# Machine-learning estimates for known or invented materials (not first-principles results)

[ML-r²SCAN+rVV10] H18C13NO8 in P1: K0 = 19.0 GPa
[ML-r²SCAN+rVV10] monolayer α-In2Se3 (octahedral In down) on PtTe: unrelaxed W_sep = 0.36 J m⁻²
[ML-r²SCAN+rVV10] SrLaAgTe3 in Cmcm, orthorhombic, (130) surface, from the bulk band edges: ionisation energy = 4.53 eV
[ML-HSE06 + spin-orbit coupling] Zn0.8125Cd0.1875S0.0625Se0.9375/In0.375Al0.625As on In0.25Al0.75As(001) (remark: this method failed a lab check): valence band lineup (first layer measured from the second layer) = -0.63 eV